Mg2CrN3 in P-1 by ML-r2SCAN -> static dielectric constant 16.9
single-layer TiS3 in contact with Al (111) by ML-r2SCAN+rVV10 -> unrelaxed work of separation 1.41 J/m²